| compound | symmetry | functional | result |
|---|---|---|---|
| CsCdPdF5 | Imma | ML-r²SCAN | elastic constant C44 16.2 GPa |
| orthorhombic GaZn2Ni4 | #65 | ML-r²SCAN | transverse contraction ratio 0.333 |